Learned estimates of DFT results for real and hypothetical materials (not calculations):

In3Te2 (space group C2/m); ML-r2SCAN; ρ × λ (best axis) 24.9 ×10⁻¹⁶ Ω m²